Values estimated by a neural network for known or invented materials (not simulated directly)

With ML-r2SCAN meta-GGA, we obtain for tetragonal V₂CrIrN (P4/mmm) a shear modulus of 142 GPa.